Values estimated by a neural network for materials that may not exist:

With ML-r2SCAN+U, we obtain for the (331) surface of InWCl4 (Cmmm) (from the bulk band edges) an ionization potential of 5.82 eV. Calculations on InZnLiF6(10-10) (P3) (from the bulk band edges) with ML-r2SCAN meta-GGA yield an ionization potential of 9.28 eV. With ML-HSE06 hybrid DFT, we obtain for CaBa3S4(0001) (R-3c) (from the bulk band edges) an ionization potential of 4.39 eV. With ML-r2SCAN+U, we obtain for K2SeO4(3 0 1) (I4/mmm) (from the bulk band edges) an ionization potential of 6.42 eV. With ML-r2SCAN meta-GGA, we obtain for LiHF2(1 0 1) (Pnnm) (from the bulk band edges) an ionization potential of 9.38 eV. With ML-r2SCAN meta-GGA, we obtain for the (0001) surface of NaCd2GaS4 (P31m) (from the bulk band edges) an ionization potential of 4.39 eV. With ML-HSE06 hybrid DFT, we obtain for Bi4PuSr7S2(2 1 0) (Fm-3m) (from the bulk band edges) an ionization potential of 3.24 eV. Calculations on GaLi3S3(1 0 0) (P21/c) (from the bulk band edges) with ML-HSE06 hybrid DFT yield an ionization potential of 6.34 eV. Calculations on V3O6N(0 1 0) (Cm) (from the bulk band edges) with ML-r2SCAN meta-GGA yield an ionization potential of 6.99 eV. Calculations on In6CdAs4Se4(1 0 0) (F-43m) (from the bulk band edges) with ML-HSE06 hybrid DFT yield an ionization potential of 5.28 eV. With ML-HSE06 hybrid DFT, we obtain for a (10-10)-oriented surface of jeremejevite (Al6B5O15F3) (from the bulk band edges) an ionization potential of 9.81 eV. With ML-HSE06 hybrid DFT, we obtain for the (10-14) surface of TlGdN2 (R-3m) (from the bulk band edges) an ionization potential of 4.46 eV. Calculations on the (101) surface of Cr3CoSeO8 (Pm) (from the bulk band edges) with ML-r2SCAN meta-GGA yield an ionization potential of 5.82 eV. Calculations on ScTlF6(4-3-11) (R-3) (from the bulk band edges) with ML-r2SCAN meta-GGA yield an ionization potential of 10.89 eV. With ML-HSE06 hybrid DFT, we obtain for Ti7CeO16(1 0 0) (P-1) (from the bulk band edges) an ionization potential of 8.41 eV. Calculations on CdKF3(0 1 0) (Pnma) (from the bulk band edges) with ML-r2SCAN+rVV10 yield an ionization potential of 6.75 eV. Calculations on CaLiN(0 0 1) (P42/mmc) (from the bulk band edges) with ML-r2SCAN meta-GGA yield an ionization potential of 1.94 eV. Calculations on CdMgSe2(1 0 0) (Pna21) (from the bulk band edges) with ML-r2SCAN meta-GGA yield an ionization potential of 6.36 eV. With ML-HSE06 hybrid DFT, we obtain for the (110) surface of TaON (C2/m) (from the bulk band edges) an ionization potential of 7.34 eV. With ML-r2SCAN meta-GGA, we obtain for V2As2PO12(0 1 -2) (P-1) (from the bulk band edges) an ionization potential of 7.99 eV. Calculations on Sn5PoS4(1 3 0) (I4) (from the bulk band edges) with ML-HSE06 hybrid DFT yield an ionization potential of 4.38 eV. With ML-HSE06 hybrid DFT, we obtain for the (100) surface of Rb3K2TlI6 (C2/m) (from the bulk band edges) an ionization potential of 5.83 eV. Calculations on AlMg2SbN4(1 1 0) (Pmn21) (from the bulk band edges) with ML-HSE06 hybrid DFT yield an ionization potential of 5.65 eV. Calculations on MgSrO2(1 0 1) (Pnma) (from the bulk band edges) with ML-r2SCAN meta-GGA yield an ionization potential of 4.15 eV.